Neural-network predictions for possibly hypothetical materials (not simulated directly):

At the ML-r²SCAN+rVV10 level, AgIn2AsTe2 in I-4m2 shows a direction-averaged phonon thermal conductivity of the isotopically pure crystal at 300 K from the Boltzmann transport equation with r2SCAN of 1.95 W m-1 K-1.
According to ML-r²SCAN+rVV10, Nb2Ru2BiAs in Pm (at 300 K) has a lattice thermal conductivity without isotope scattering of 14.4 W m-1 K-1.